According to ML-DFT (r2SCAN), KLiZnCl<sub>4</sub> (space group P6<sub>3</sub>, no. 173) has an electron effective mass m* of 0.52 m₀.
At the ML-HSE06 with spin–orbit coupling level, GaSb<sub>0.3125</sub>As<sub>0.6875</sub>/Hg<sub>0.125</sub>Zn<sub>0.3125</sub>Mg<sub>0.5625</sub>S<sub>0.125</sub>Se<sub>0.875</sub>, coherently strained to (001)-oriented InP (remark: this method failed a lab check) shows a conduction band discontinuity ΔE<sub>c</sub> (positive if higher in Hg<sub>0.125</sub>Zn<sub>0.3125</sub>Mg<sub>0.5625</sub>S<sub>0.125</sub>Se<sub>0.875</sub>) of 0.19 eV.
According to ML-DFT (r2SCAN), the Na<sub>3</sub>PSe<sub>3</sub>S (12-32) surface (space group R3c, no. 161) has an ionization potential (IP) of 4.90 eV.
At the ML-DD-RSH-CAM level, hafnium on the arsenic site (Hf<sub>As</sub>) in monoclinic ZnAs<sub>2</sub> (remark: further charges may be stable) shows a (0/-) acceptor level above the valence band of 0.64 eV.
According to ML-r²SCAN+rVV10 with HSE06 band edges, cubic LiCl(100) covered by D03 LaMg<sub>3</sub>(111), coincidence cell 2 (remark: this method failed a lab check) has an electron injection barrier of 2.52 eV.
According to ML-r²SCAN+rVV10, amorphous Sn-In-Ga-O (cation ratio Sn:In:Ga = 53:26:21) (remark: a learned potential made the glass) has a tensile modulus of 123 GPa.
According to ML-DFT (r2SCAN), Cs<sub>3</sub>BaAg<sub>2</sub>(OCN)<sub>7</sub> (space group I-42m, no. 121) has an electron effective mass m* of 1.25 m₀.
At the ML-HSE06 with spin–orbit coupling level, AlSb<sub>0.5</sub>P<sub>0.5</sub>/In<sub>0.25</sub>Al<sub>0.75</sub>As<sub>0.75</sub>P<sub>0.25</sub>, coherently strained to (001)-oriented InP (remark: this method failed a lab check) shows a conduction band discontinuity ΔE<sub>c</sub> (positive if higher in In<sub>0.25</sub>Al<sub>0.75</sub>As<sub>0.75</sub>P<sub>0.25</sub>) of 0.05 eV.
At the ML-hybrid DFT (HSE06) level, Li<sub>5</sub>Y<sub>3</sub>IrF<sub>18</sub> (space group Pmn2<sub>1</sub>, no. 31) shows a predicted VBM–CBM gap of 2.60 eV.
According to ML-r²SCAN, quasi-harmonic to first order, Ca<sub>3</sub>TlC (space group Pm-3m, no. 221) has an average linear CTE at 300 K (r2SCAN) of 14.4 ppm/K.
According to ML-r²SCAN+rVV10, ZnAl<sub>6</sub>SiP<sub>8</sub> (space group P-1, no. 2) (300 K) has a lattice thermal conductivity κ<sub>pure</sub> of isotopically pure material of 31.3 W m-1 K-1.
According to ML-DFT (r2SCAN), the (110) surface of Ni2CoSb (space group P4/mmm) has a r2SCAN-calculated fluorine adsorption energy ΔE_F of -0.62 eV.